Neither calculated nor measured, every value below is a machine-learned model's estimate of what the named method would find. Some random noise has been added.

Estimated r2SCAN+rVV10 predicts the impurity-modified work of separation for a film of Rh(001) on ZrSiO4(101) (zircon structure) with an amount of F equivalent to 2/3 ML at the interface (remark: this method failed a lab check: a work of adhesion's change between two substrates) to be 0.80 J/m2.
The estimated HSE06 prediction for the pair binding energy (neutral charge states, negative if unbound) of H at a site normally held by Si in the first coordination shell of the In-on-Ge substitution in SiGe (F-43m) is about 1.31 eV.
Question: For the In-on-Si substitution at the interface of ScNi2Ga (relaxed from COD 1523490) on Si(111) (remark: an idealized interface), what is the interface segregation energy (lowest-energy interface site minus semiconductor bulk site) in estimated r2SCAN? Answer: about -1.74 eV.
Entry for Cu(111) on B-ended HfB2(0001) (aluminium diboride structure) with 9.2e14 atoms/cm² of O between them (remark: this method has passed no lab check, and failed one on pairs that react): estimated r2SCAN+rVV10 relaxed work of separation (impurity left on the energetically preferred surface) = 1.66 J/m².
The estimated HSE06 pair dissociation energy (energy needed to split the neutral pair into isolated neutral defects) for a pair of adjacent defects in GaAs (F-43m) comprising an interstitial Sc atom and N on the As sublattice is 0.8 eV.
For a system consisting of a layer of Sb(0001) on a substrate of Ta2Si(101) (CuAl2 structure) with a sheet density of 3.1e14 B atoms per cm² sandwiched between them (remark: not checked against measurements), the estimated r2SCAN work of separation (relaxed separated slabs minus the joined interface, per unit area, with the impurity on its preferred side) is about 1.4 J/m2.
Our estimated HSE06 estimate of the interstitial trapping energy (energy before capture minus energy after, neutral charge states throughout) for silicon containing the Cu_i defect attached to the BeV cluster is 3.3 eV.
